Predictions of a model fitted to DFT:

Formula, Space group, Case, Method, Remark, Result
Dy1 Fe10 Re2, Immm, -, ML-DFT-r2SCAN, -, shear modulus of elasticity 79 GPa
Cu2 Li2 O3, Ama2, -, ML-DFT-r2SCAN, -, bulk modulus B0 108 GPa
Ta3Nb3Au, P-1, (30-2) surface, ML-DFT-r2SCAN, -, E_surf 2.4 J/m2
Ag1 La1 S1 Se1, R-3m, -, ML-r2SCAN+rVV10, without LO-TO splitting, highest phonon wavenumber at q = 0 (without LO–TO splitting) 255 1/cm
Li in Co at 600 K, -, -, ML-DFT-r2SCAN, -, grain boundary segregation free energy -0.2 eV
single-layer PbI2 in contact with HfTe2, -, -, ML-r2SCAN+rVV10, -, Wad (unrelaxed) 0.2 J/m2
Pm-3m LaMg(110) on C2/m Gd3BiO3(001), -, -, ML-r2SCAN+rVV10 with HSE06 band edges, this method failed a lab check; 4f levels left out, Schottky barrier height for electrons 0.7 eV
YAgS2, P21/c, at 300 K, ML-r2SCAN+rVV10, -, lattice contribution to thermal conductivity in the isotopically pure limit 1.2 W m-1 K-1
Al3 F19 Ra5, I4/m, -, ML-DFT-HSE06, -, high-frequency dielectric constant 2.3
O9 Sr2 Ta5, P4/mmm, (103)-oriented surface, ML-DFT-r2SCAN, -, WF 3.1 eV
Al1 Fe1 La3 Se7, P63, "Fe vacancy diffusion, ion charge: 2, path: the easiest", ML-r2SCAN on a learned potential's paths, -, migration energy 0.7 eV
At6 Li3 Sc1, C2/m, point defect Dy_Li, ML-DD-RSH-CAM, further charges may be stable; 4f levels left out, E(+1/0) - E_VBM 2.7 eV
K4Ba2ZnCdP4, Pmc21, at 300 K, ML-r2SCAN+rVV10, -, lattice contribution to thermal conductivity in the isotopically pure limit 1.1 W m-1 K-1
Na4NbV3S8, P21, "(100) surface, from the bulk band edges", ML-r2SCAN+rVV10, -, ionization potential (IP) 3.4 eV
Fr3 Nb1 Se2 Te2, Fmm2, (010)-oriented surface, ML-r2SCAN+rVV10, -, E_surf 0.2 J/m2
Mn2AlB, P-6m2, "neutral Al vacancy, Al-rich", ML-DFT-r2SCAN, -, energy of formation 2.4 eV
amorphous As₄₃Te₇S₅₀ (at.%), -, -, ML-r2SCAN+D3, a learned potential made the glass, ΔEf 0.0 eV per atom
Ag1 Cl4 Cs1 Rb2, P2/m, -, ML-r2SCAN+rVV10, -, valence-band hole effective mass 7 m0
CaSi3Sn3O10, Pnma, -, ML-r2SCAN+rVV10, -, bulk modulus B0 46 GPa
NaRhO2, R-3m, "(10-11) surface, from the bulk band edges", ML-DFT-r2SCAN, -, ionization potential (IP) 3.8 eV
Ga1 Se1, P63/mmc, point defect Br_Se, ML-r2SCAN+rVV10 with HSE06 band edges, further charges may be stable, E(+1/0) - E_VBM 1.3 eV
P-6m2 MoP(10-11) on R-3m Sb2Te3(0001), -, -, ML-r2SCAN+rVV10 with HSE06 band edges, this method failed a lab check, Schottky barrier height for electrons -0.2 eV
NaSmP2S6, P21/c, -, ML-r2SCANh, -, static k value 9
O3 Ti1 Zn1, R-3, point defect Pd_O, "an ML model of the study of a defect (r2SCAN+rVV10, against HSE06's band edges)", further charges may be stable, defect formation energy at mid-gap under the most favorable growth conditions 3.0 eV